Estimated by a model fitted to DFT

[surrogate r2SCAN] ZnO in P63mc, As hopping via vacancies, wurtzite, on O's site, paired with a vacancy of O, charge +1: migration enthalpy = 1.87 eV
[surrogate HSE06] β-Si3N4, C on the Si sublattice paired with B occupying one Si site at nearest-neighbour distance (remark: shallow levels aren't counted): thermodynamic -2/-3 level above the valence band = 4.65 eV
[estimated HSE06] diamond-cubic Ge in Fd-3m, Be at a Ge site paired with interstitial Ge: fixed-charge binding energy for Be_Ge(-2) + Ge_i(+2) → Be_Ge–Ge_i(0) = 1.88 eV
[estimated HSE06] rhombohedral LaAlO3, single Li atom replacing La adjacent to the C-on-La substitution: complex binding energy with E_F at the conduction band's bottom = -0.93 eV
[ML-estimated HSE06] hafnon, HfSiO4, complex of Sc occupying one Hf site and Sc occupying one Si site at nearest-neighbour separation: binding energy (attraction positive) for Sc_Hf(-1) + Sc_Si(-1) → Sc_Hf–Sc_Si(-2) = -0.28 eV
[surrogate HSE06] alpha-quartz SiO2, F on O's site next to S on O's site: binding energy of the complex formed via F_O(+1) + S_O(+1) → F_O–S_O(+2) = -0.47 eV
[ML-predicted HSE06] silicon, Co at an interstitial site and an extra Cl atom between lattice sites side by side: binding energy of the neutral pair = 0.93 eV
[ML-predicted r2SCAN] GeO2, Ca on interstitial sites [+2], rutile: kinetic barrier to long-range diffusion = 0.44 eV
[ML-estimated HSE06] cuprite Cu2O, Be on Cu's site next to S on O's site: binding energy (positive if they attract) (between neutral defects) = 0.26 eV
[ML-HSE06] wurtzite AlN, substitutional Fe on the Al site next to Na on the Al sublattice (remark: shallow levels aren't counted): ε(0/-1) referenced to the valence band edge = 1.18 eV
[ML-r2SCAN] HfO2, Y interstitial in charge state +3, monoclinic: activation energy for migration = 2.31 eV
[ML-estimated r2SCAN] In2O3 in Ia-3, C(i), q = 0, bixbyite: rate-limiting migration barrier = 2.12 eV